Estimates, from a fitted model

# ML-estimated high-frequency dielectric constant
H2PtNCl3, 3.7
BaGeI₄, 5.6
Bi₂ZnO₄, 5.2
MnBi₀.₁₉Sb₁.₈₁S₄, 10
Ir₃(BiS₃)₄, 13
Pb3MnNb2O9 [Pm-3m], 6.1
ErScO₃, 4.1
Sr2FeSbS5, 6.5